Surrogate-model predictions

{"formula": "wurtzite BeO", "sg": "P63mc", "case": "nearest-neighbor pair of substitutional Cu on the Be sublattice and C substituting for O", "xc": "estimated HSE06", "binding energy with pair and constituents neutral [eV]": 1.86}
{"formula": "hexagonal BN", "case": "C_N-Cd_B pair", "xc": "estimated HSE06", "remark": "shallow levels aren't counted", "+2/+1 thermodynamic level below the CBM [eV]": 4.78}
{"formula": "α-Al2O3", "sg": "R-3c", "case": "N_O substitution beside a K_Al substitution", "xc": "ML-predicted HSE06", "remark": "shallow levels aren't counted", "+1/-1 level, VBM-referenced [eV]": 2.46}
{"formula": "HfZrO4", "sg": "Pc", "case": "nearest-neighbor pair of a La atom occupying a Hf site and a Be atom occupying a Hf site, an ordered alloy", "xc": "ML-predicted HSE06", "pair binding energy (Be_Hf(+1) + La_Hf(-1) → Be_Hf–La_Hf(0)) [eV]": 1.55}
{"formula": "silicon", "case": "Ag_Si substitution paired with a V_Si vacancy", "xc": "ML-estimated HSE06", "charge-conserving binding energy for Ag_Si(0) + v_Si(-1) → Ag_Si–v_Si(-1) [eV]": 3.33}
{"formula": "monoclinic HfO2", "sg": "P21/c", "case": "one Fe atom in place of a host Hf atom next to substitutional Sr on the Hf site", "xc": "ML-predicted HSE06", "E_B (neutral) [eV]": 0.97}
{"formula": "TiO2", "sg": "I41/amd", "case": "migration of interstitial I, anatase, charge +3", "xc": "ML-predicted r2SCAN", "migration energy [eV]": 1.32}
{"formula": "3C-SiC", "case": "phosphorus on the silicon site next to a tin atom occupying a carbon site", "xc": "estimated HSE06", "remark": "shallow levels aren't counted", "+2/+1 charge-state transition energy above the VBM [eV]": 0.14}
{"formula": "zinc-blende InP", "sg": "F-43m", "case": "substitutional Ti on the In site and the C_i defect side by side", "xc": "ML-predicted HSE06", "binding energy (attraction positive) for Ti_In(0) + C_i(-1) → Ti_In–C_i(-1) [eV]": 0.98}
{"formula": "β-Si3N4", "case": "complex of substitutional germanium on the silicon sublattice and a Mn_Si substitution", "xc": "ML-predicted HSE06", "binding energy of the pair in charge state -2 [eV]": -0.04}
{"formula": "ordered crystalline IGZO", "case": "interstitial vanadium diffusion, charge state +1", "xc": "estimated r2SCAN meta-GGA", "migration barrier [eV]": 0.96}
{"formula": "ZrO2", "sg": "P21/c", "case": "Au_int in charge state +2, monoclinic", "xc": "ML-predicted r2SCAN", "hopping barrier for long-range diffusion [eV]": 3.13}
{"formula": "wurtzite ZnO", "case": "substitutional P on the O sublattice next to a missing Zn atom", "xc": "ML-HSE06", "remark": "shallow levels aren't counted", "transition level above valence band (+3/+2) [eV]": 1.08}
{"formula": "Ge-I", "case": "Al_Ge substitution next to interstitial carbon", "xc": "ML-HSE06", "neutral-state association energy [eV]": 1.07}
{"formula": "tetragonal rutile SnO2", "case": "Zn replacing a Sn atom beside Br replacing an O atom", "xc": "ML-HSE06", "remark": "shallow levels aren't counted", "transition level for +4/+3 relative to the VBM [eV]": 0.2}
{"formula": "In0.5Ga0.5As, with In and Ga in alternate (001) planes (the real alloy is mostly random)", "case": "Hf atom at an interstitial site carrying total charge 0", "xc": "ML-estimated r2SCAN", "migration enthalpy [eV]": 1.11}
{"formula": "cubic GaP", "case": "single La atom replacing Ga and a single O atom replacing P side by side", "xc": "estimated HSE06", "binding energy of the complex formed via La_Ga(0) + O_P(0) → La_Ga–O_P(0) [eV]": 1.15}
{"formula": "MgO", "sg": "Fm-3m", "case": "F on O's site next to Lu on Mg's site", "xc": "surrogate HSE06", "remark": "shallow levels aren't counted", "location of ε(+1/0) above the valence band edge [eV]": 5.93}
{"formula": "wurtzite AlN", "sg": "P63mc", "case": "Sc_Al-Cr_i complex", "xc": "surrogate HSE06", "neutral complex dissociation energy [eV]": 0.58}
{"formula": "monoclinic Ga2O3", "case": "Zr substituting for Ga next to an extra, interstitial N atom", "xc": "surrogate HSE06", "complex binding energy, Zr_Ga(+1) + N_i(+1) → Zr_Ga–N_i(+2) [eV]": -0.34}
{"formula": "rutile GeO2", "case": "nearest-neighbor pair of a N atom at an interstitial site and Be on the Ge site", "xc": "ML-HSE06", "remark": "shallow levels aren't counted", "ε(-1/-2) − E_V [eV]": 3.32}
{"formula": "In2O3", "case": "Ge(i) in the +4 charge state, bixbyite", "xc": "ML-estimated r2SCAN", "migration barrier [eV]": 1.48}
{"formula": "fluorite CaF2", "case": "complex of a P_F substitution and a P_F substitution", "xc": "ML-HSE06", "binding energy, neutral complex from neutral partners [eV]": 4.02}
{"formula": "hexagonal La2O3", "case": "nearest-neighbor pair of a N_O substitution and a B_La substitution", "xc": "estimated HSE06", "remark": "shallow levels aren't counted", "CBM-referenced depth of ε(+2/-1) [eV]": 2.96}
{"formula": "zinc-blende GaAs", "sg": "F-43m", "case": "Be_Ga-Nb_Ga complex", "xc": "estimated HSE06", "remark": "shallow levels aren't counted", "ε(+1/0) referenced to the valence band edge [eV]": 0.65}
{"formula": "bulk 2H-WS2", "case": "single Se atom replacing S directly beside an empty S lattice site", "xc": "estimated HSE06", "energy gain upon Se_S(0) + v_S(0) → Se_S–v_S(0) [eV]": 0.02}
{"formula": "zinc-blende boron monoarsenide", "case": "interstitial vanadium complexed with interstitial vanadium", "xc": "estimated HSE06", "remark": "shallow levels aren't counted", "(2+/+) CTL above the VBM [eV]": 0.57}
{"formula": "zircon-type ZrSiO4", "case": "Co_i defect paired with a single B atom replacing Si at nearest-neighbour distance", "xc": "ML-estimated HSE06", "energy released by the reaction B_Si(0) + Co_i(+2) → B_Si–Co_i(+2) [eV]": 2.01}
{"formula": "zircon-type HfSiO4", "case": "1NN complex of a single Ge atom replacing Si with Ga substituting for Hf", "xc": "ML-HSE06", "neutral-state association energy [eV]": 0.3}
{"formula": "α-quartz SiO2", "sg": "P3221", "case": "As on Si's site next to interstitial Li", "xc": "ML-estimated HSE06", "binding energy (positive if they attract) (Fermi level at mid-gap) [eV]": 0.79}
{"formula": "Cu2O", "sg": "Pn-3m", "case": "migration of interstitial chromium, cuprite, charge +1", "xc": "ML-HSE06", "rate-limiting migration barrier [eV]": 0.49}
{"formula": "Ta", "sg": "Im-3m", "case": "F_int, bcc", "xc": "estimated r2SCAN", "energy barrier for diffusion (excluding formation) [eV]": 0.81}